Neural-network predictions for real and hypothetical materials (not simulated directly).

ML-r2SCAN meta-GGA run on amorphous SiO2/HfO2 interface modified by an oxide layer of 75 at.% Ce and 25 at.% C on a cation basis (remark: a learned potential made the glass; this method failed a lab check; the HfO2 is largely crystalline) finished: threshold shift = -0.554 V
ML-HSE06 with spin-orbit coupling run on K3Rh3NpS8 in R-3m finished: estimated band gap = 1.97 eV
ML-r2SCAN meta-GGA run on CsHf4O7N in Cm finished: energy of formation = -3.27 eV per atom
ML-r2SCAN meta-GGA run on Al2NiPd in I4/mmm finished: bulk modulus = 169 GPa
ML-r2SCAN meta-GGA run on Tl in W at 600 K finished: free energy of segregation to grain boundaries = -1.89 eV
ML-r2SCAN meta-GGA run on La5Mg4Sn in P4/mmm finished: resistivity at 300 K = 85 μΩ cm
ML-r²SCAN+rVV10 with HSE06 band edges run on KMgF3(100) [Pm-3m] on Sm2O2Te(103) [I4/mmm] (remark: 4f levels left out) finished: valence offset (film less substrate) = -5.73 eV
ML-r²SCAN+rVV10 run on BP(110) [F-43m] on top of Bi2In4S9(001) [P21/m] (remark: this method failed a lab check) finished: work of separation = 1.04 J/m²